# ML estimates

Ca2GdNbO6 (P2_1/c) (temperature: 300 K) was studied in ML-r²SCAN, where its wave-like tunneling share of κ_L in percent equals 27. Within ML-r²SCAN, Ta2RuPtSn2 (I-42d) (temperature: 300 K) is found to have a wave-like tunneling share of κ_L in percent of 2. NaAlF3 (Cmcm) (temperature: 300 K) was studied in ML-r2SCAN+U, where its wave-like tunneling share of κ_L in percent equals 14. Within ML-r2SCAN+U, GaMnSbO6 (P-31c) (temperature: 300 K) is found to have a wave-like tunneling share of κ_L in percent of 3. AgInTeS (P1) (temperature: 300 K) was studied in ML-r2SCAN+rVV10, where its wave-like tunneling share of κ_L in percent equals 11. Within ML-r2SCAN+U, Fe2Pt2S7 (P-1) (temperature: 300 K) is found to have a wave-like tunneling share of κ_L in percent of 2. Within ML-r²SCAN, Ge(AsO4)F (Pnma) (temperature: 300 K) is found to have a wave-like tunneling share of κ_L in percent of 5. Co2Mn4O11 (P-1) (temperature: 300 K) was studied in ML-r²SCAN, where its wave-like tunneling share of κ_L in percent equals 1. Within ML-r2SCAN+U, SrCaMo2W2F12 (P2) (at 300 K) is found to have a wave-like tunneling share of κ_L in percent of 23. Within ML-r²SCAN, NaCd2AlO4 (I-42m) (temperature: 300 K) is found to have a wave-like tunneling share of κ_L in percent of 4. Within ML-r²SCAN, GaGdO3 (R-3c) (at 300 K) is found to have a wave-like tunneling share of κ_L in percent of 19. Within ML-r²SCAN, Ag2HgSiSe4 (Pmn2_1) (temperature: 300 K) is found to have a wave-like tunneling share of κ_L in percent of 37. Nd4Pd3O12 (Cc) (at 300 K) was studied in ML-r²SCAN, where its wave-like tunneling share of κ_L in percent equals 18. Cu2NiGeO5 (P21/m) (at 300 K) was studied in ML-r2SCAN+U, where its wave-like tunneling share of κ_L in percent equals 3. Within ML-r2SCAN+rVV10, Na3NbTe4 (P-43m) (at 300 K) is found to have a wave-like tunneling share of κ_L in percent of 23. Within ML-r²SCAN, Nd2SiS5 (Pbam) (temperature: 300 K) is found to have a wave-like tunneling share of κ_L in percent of 12. Within ML-r2SCAN+rVV10, Cs2Ni3Se4 (P6_3/mmc) (temperature: 300 K) is found to have a wave-like tunneling share of κ_L in percent of 4. PdSnSe (Pca2_1) (temperature: 300 K) was studied in ML-r²SCAN, where its wave-like tunneling share of κ_L in percent equals 2. Within ML-r²SCAN, Cd2OS (Pmmn) (temperature: 300 K) is found to have a wave-like tunneling share of κ_L in percent of 6. Within ML-r²SCAN, TiF3 (Im-3) (temperature: 300 K) is found to have a wave-like tunneling share of κ_L in percent of 12. Within ML-r2SCAN+rVV10, HfGeS4 (Cmc2_1) (temperature: 300 K) is found to have a wave-like tunneling share of κ_L in percent of 1. Within ML-r²SCAN, Ag2MgZrO4 (P2/m) (temperature: 300 K) is found to have a wave-like tunneling share of κ_L in percent of 3. Within ML-r2SCAN+rVV10, NaMgAs (Pcca) (temperature: 300 K) is found to have a wave-like tunneling share of κ_L in percent of 10. BaSr7ZnHg7S16 (Pnnm) (temperature: 300 K) was studied in ML-r²SCAN, where its wave-like tunneling share of κ_L in percent equals 24.